Surrogate-model predictions

Within ML-hybrid DFT (HSE06), the La–vacancy complex (La$_\text{Hf}$–Vac$_\text{Hf}$) in polar orthorhombic hafnium(IV) oxide (space group No. 29) is found to have a pair binding energy (isolated defects minus complex) for La$_\text{Hf}$′ + Vac$_\text{Hf}^{×}$ → (La$_\text{Hf}$–Vac$_\text{Hf}$)′ of 0.91 eV.
Within estimated hybrid DFT (HSE06), the Cl–F complex (Cl$_\text{C}$–F$_\text{C}$) in 4H-carborundum (remark: shallow levels aren't counted) is found to have a (+/2+) double donor level above the valence band of 2.2 eV.
Within surrogate DFT (r2SCAN), diffusion of interstitial vanadium in orthorhombic disilicon dinitride oxide (charge state +3) is found to have a migration barrier of 0.9 eV.
The N–P complex (N$_\text{O}$–P$_\text{Zn}$) in zincite (zinc monoxide) was studied in ML-estimated hybrid DFT (HSE06) (remark: shallow levels aren't counted), where its (0/2+) transition level above the valence band equals 2.35 eV.
Within ML-DFT (r2SCAN), diffusion of interstitial Ga in fluorite-type calcium difluoride (charge state +3) is found to have a migration barrier of 1.9 eV.
The vacancy–Cu complex (Vac$_\text{B}$–Cu$_\text{i}$) in cubic boron monoarsenide (space group No. 216) was studied in ML-predicted hybrid DFT (HSE06), where its pair binding energy (isolated defects minus complex) for Vac$_\text{B}$′′ + Cu$_\text{i}^{•}$ → (Vac$_\text{B}$–Cu$_\text{i}$)′ equals 2.52 eV.
The Li–Li complex (Li$_\text{i}$–Li$_\text{i}$) in beta-gallium sesquioxide was studied in surrogate hybrid DFT (HSE06), where its pair binding energy (isolated defects minus complex) for Li$_\text{i}^{•}$ + Li$_\text{i}^{•}$ → (Li$_\text{i}$–Li$_\text{i}$)$^{••}$ equals -0.19 eV.
The Li–P complex (Li$_\text{Al}$–P$_\text{Al}$) in wurtzite aluminium nitride was studied in ML-estimated hybrid DFT (HSE06), where its pair binding energy (isolated defects minus complex) for Li$_\text{Al}$′′ + P$_\text{Al}^{×}$ → (Li$_\text{Al}$–P$_\text{Al}$)′′ equals 0.5 eV.
The W–H complex (W$_\text{Si}$–H$_\text{i}$) in diamond cubic elemental silicon was studied in ML-hybrid DFT (HSE06), where its pair binding energy (isolated defects minus complex) for W$_\text{Si}^{•}$ + H$_\text{i}$′ → (W$_\text{Si}$–H$_\text{i}$)$^{×}$ equals 1.63 eV.
Within ML-predicted hybrid DFT (HSE06), the Hf–Na complex (Hf$_\text{Zn}$–Na$_\text{Ga}$) in monoclinic indium gallium zinc oxide (InGaZnO$_4$) (space group No. 10) (alloy in an ordered configuration) (remark: shallow levels aren't counted) is found to have a (+/2+) double donor level below the conduction band of 2.82 eV.
The In–P complex (In$_\text{Si}$–P$_\text{Si}$) in tetragonal zirconium(IV) silicate (ZrSiO$_4$) (space group No. 141) was studied in ML-hybrid DFT (HSE06), where its pair binding energy (isolated defects minus complex) for In$_\text{Si}$′ + P$_\text{Si}^{•}$ → (In$_\text{Si}$–P$_\text{Si}$)$^{×}$ equals 0.41 eV.
Within estimated hybrid DFT (HSE06), the B–Re complex (B$_\text{In}$–Re$_\text{In}$) in zinc-blende indium monophosphide (space group No. 216) (remark: shallow levels aren't counted) is found to have a (+/2+) double donor level above the valence band of 0.64 eV.